Machine-learning estimates, not calculations

We ran ML-HSE06 on the +3 state of Re(i) in GaAs (space group F-43m) (zinc-blende) and found that its migration barrier is 1.57 eV.
When a vacancy of Ga next to a vacancy of Ga in wurtzite GaN is calculated with surrogate HSE06 (remark: shallow levels aren't counted), the CBM-referenced depth of ε(+2/+1) is 2.85 eV.
When the H_i defect with substitutional Mg on the Be site as its nearest neighbour in wurtzite BeO is calculated with estimated HSE06 (remark: shallow levels aren't counted), the transition level above valence band (+1/-1) is 5.3 eV.
We ran ML-r2SCAN on N_Al bound to a nearest-neighbour Al vacancy in Al (space group Fm-3m) (fcc) and found that its migration enthalpy is 1.43 eV.